Learned estimates of DFT results for known or invented materials (not calculations).

ML-r2SCAN+rVV10 predicts that W(110) on Pd2Si(10−11) (Fe2P structure) (remark: this method failed a lab check) has a work of separation of 3.76 J/m².
ML-r2SCAN+rVV10 predicts that nickel(001)/zinc blende-type silicon carbide (110) (remark: this method failed a lab check) has a work of separation of 3.91 J/m².
ML-r2SCAN+rVV10 predicts that palladium(111)/rhenium diboride (11−20) (remark: this method failed a lab check) has a work of separation of 4.85 J/m².
ML-r2SCAN+rVV10 gives cobalt aluminide (110)/tin monoxide (001) (remark: this method failed a lab check) a work of separation of 1.38 J/m².
ML-r2SCAN+rVV10 gives Pt(111) on LiGaO2(010) (β-NaFeO2 structure) (remark: this method failed a lab check) a work of separation of 1.46 J/m².
ML-r2SCAN+rVV10 predicts that rhenium(0001)/tungsten dioxide (100) (remark: this method failed a lab check) has a work of separation of 2.37 J/m².
ML-r2SCAN+rVV10 predicts that copper(111)/Hf-terminated hafnium diboride (0001) (remark: this method failed a lab check) has a work of separation of 4.29 J/m².
ML-r2SCAN+rVV10 predicts that cobalt(0001)/aluminum fluoride (01−12) (remark: this method failed a lab check) has a work of separation of 0.44 J/m².